Surrogate-model predictions

[surrogate r2SCAN+rVV10] cadmium (0001) in contact with Sn-terminated calcium stannate (010) (remark: this method failed a lab check: a work of adhesion's change between two substrates): ideal work of separation = 1 J/m²
[surrogate r2SCAN+rVV10] iron (100) on an Ag2BaSnSe4 (010) substrate (remark: this method failed a lab check: work of separation): ideal work of separation = 1.9 J/m²
[surrogate r2SCAN+rVV10] tantalum arsenide (001) on an YNi2 (110) substrate: ideal work of separation = 4.6 J/m²
[surrogate r2SCAN+rVV10] P63/mmc Os(10-10) on P63/mcm Y5Ge3(10-10): ideal work of separation = 4.2 J/m²
[surrogate r2SCAN+rVV10] P4/mmm Ba2Nb5O9(001) on Fd-3m Ge(111) (remark: this method failed a lab check: work of separation): ideal work of separation = 1.4 J/m²
[surrogate r2SCAN+rVV10] Ta2GaC (0001) on a Pt3Ge (101) substrate: ideal work of separation = 5.3 J/m²
[surrogate r2SCAN+rVV10] zirconium monosilicide (010) on a trivanadium silicide (100) substrate: ideal work of separation = 3.4 J/m²
[surrogate r2SCAN+rVV10] cesium azide (110) on a gallium(II) sulfide (0001) substrate: ideal work of separation = 0 J/m²
[surrogate r2SCAN+rVV10] chrome carbide (001) on an AlInAs2 (001) [zincblende (100)] substrate (remark: this method failed a lab check: work of separation): ideal work of separation = 2.1 J/m²
[surrogate r2SCAN+rVV10] rhodium(III) sulfide (100) on a zinc orthostannate (001) [spinel (100)] substrate: ideal work of separation = 1.1 J/m²
[surrogate r2SCAN+rVV10] R-3m PdCoO2(0001) on Pa-3 CuS2(100): ideal work of separation = 3.2 J/m²
[surrogate r2SCAN+rVV10] diyttrium carbide (0001) on a sodium bismuthate (0001) substrate (remark: this method failed a lab check: work of separation): ideal work of separation = 6.6 J/m²
[surrogate r2SCAN+rVV10] calcium (001) in contact with nickel germanide (210) (remark: this method has passed no lab check, and failed one on pairs that react): ideal work of separation = 2.3 J/m²
[surrogate r2SCAN+rVV10] yttrium (0001) in contact with α-cristobalite-structured silica (101) (remark: this method failed a lab check: a work of adhesion's change between two substrates): ideal work of separation = 0.9 J/m²
[surrogate r2SCAN+rVV10] palladium monotelluride (10-10) on a hexagonal cadmium sulfide (11-20) substrate (remark: this method failed a lab check: work of separation): ideal work of separation = 0.3 J/m²
[surrogate r2SCAN+rVV10] P4/mbm Mo3B2(201) on Fm-3m Co2MnSn(110): ideal work of separation = 4.4 J/m²
[surrogate r2SCAN+rVV10] cubic lanthanum (110) on a LuNiSb (110) substrate (remark: this method failed a lab check: work of separation): ideal work of separation = 2.1 J/m²
[surrogate r2SCAN+rVV10] hafnium nitride (100) on a Ba2ZnSb2 (010) substrate (remark: this method failed a lab check: work of separation): ideal work of separation = 0.9 J/m²
[surrogate r2SCAN+rVV10] Pm-3m CsAu(110) on P-3m1 SrMg2Bi2(0001): ideal work of separation = 0.7 J/m²
[surrogate r2SCAN+rVV10] PdHg (101) on a Nb2AlC (10-10) substrate: ideal work of separation = 1.9 J/m²
[surrogate r2SCAN+rVV10] LaNi2 (110) on a dimolybdenum carbide (010) substrate: ideal work of separation = 3.7 J/m²
[surrogate r2SCAN+rVV10] lutetium phosphate (110) on a K2MgH4 (001) substrate: ideal work of separation = 0.3 J/m²
[surrogate r2SCAN+rVV10] tantalum diantimonide (001) on a Ta2Se3 (10-1) substrate: ideal work of separation = 1.2 J/m²
[surrogate r2SCAN+rVV10] RbDyO2 (10-14) on a gadolinium niobate (010) substrate: ideal work of separation = 1 J/m²